Task: estimate the ML-r2SCAN with HSE06's shift result for a-Ta18.7Zr10Si1.5O69.8 (remark: a learned potential made the glass; this method failed a lab check).
Answer: estimated Tauc gap 4.78 eV

Task: estimate the ML-r2SCAN with HSE06's shift result for amorphous Ca57Al43 oxide (remark: a learned potential made the glass; this method failed a lab check).
Answer: estimated Tauc gap 5.09 eV

Task: estimate the ML-r2SCAN with HSE06's shift result for a-Ti18.2La18.2O63.6 (remark: a learned potential made the glass; this method failed a lab check).
Answer: estimated Tauc gap 4.52 eV

Task: estimate the ML-r2SCAN with HSE06's shift result for a-Hf22.6Ba7.4La7O63 (remark: a learned potential made the glass; this method failed a lab check).
Answer: estimated Tauc gap 5.43 eV

Task: estimate the ML-r2SCAN with HSE06's shift result for amorphous Si96Ca4 oxide (remark: a learned potential made the glass; this method failed a lab check).
Answer: estimated Tauc gap 7.61 eV

Q: What does ML-r2SCAN with HSE06's shift give for amorphous arsenic-tellurium-sulfur (37 at.% As, 54 at.% Te and 9 at.% S) (remark: a learned potential made the glass; this method failed a lab check)?
A: The estimated Tauc gap is 0.73 eV.

Task: estimate the ML-r2SCAN with HSE06's shift result for a-Ge19.6Si12.4B5.7O41.7N20.6 (remark: a learned potential made the glass; this method failed a lab check).
Answer: estimated Tauc gap 4.11 eV

Task: estimate the ML-r2SCAN with HSE06's shift result for amorphous germanium-selenium-sulfur (27 at.% Ge, 69 at.% Se and 4 at.% S) (remark: a learned potential made the glass; this method failed a lab check).
Answer: estimated Tauc gap 1.77 eV

Q: What does ML-r2SCAN with HSE06's shift give for amorphous Sb33Te67 (remark: a learned potential made the glass; this method failed a lab check)?
A: The estimated Tauc gap is 0.60 eV.

Q: What does ML-r2SCAN with HSE06's shift give for a-Si14.1Lu12Hf9.2O64.7 (remark: a learned potential made the glass; this method failed a lab check)?
A: The estimated Tauc gap is 5.97 eV.

Task: estimate the ML-r2SCAN with HSE06's shift result for amorphous Ge8Si7Ni43Mg42 (remark: a learned potential made the glass; this method failed a lab check).
Answer: estimated Tauc gap 2.66 eV

Task: estimate the ML-r2SCAN with HSE06's shift result for amorphous aluminum-tellurium-selenium (35 at.% Al, 48 at.% Te and 17 at.% Se) (remark: a learned potential made the glass; this method failed a lab check).
Answer: estimated Tauc gap 1.53 eV

Task: estimate the ML-r2SCAN with HSE06's shift result for amorphous germanium-tellurium-sulfur (28 at.% Ge, 48 at.% Te and 24 at.% S) (remark: a learned potential made the glass; this method failed a lab check).
Answer: estimated Tauc gap 0.77 eV

Q: What does ML-r2SCAN with HSE06's shift give for amorphous Ge59Se29Te12 (remark: a learned potential made the glass; this method failed a lab check)?
A: The estimated Tauc gap is 0.48 eV.

Q: What does ML-r2SCAN with HSE06's shift give for a-Zr5Te2Se3 (remark: a learned potential made the glass; this method failed a lab check)?
A: The estimated Tauc gap is 2.21 eV.

Q: What does ML-r2SCAN with HSE06's shift give for amorphous B45Fe40Ge15 oxide (remark: a learned potential made the glass; this method failed a lab check)?
A: The estimated Tauc gap is 4.42 eV.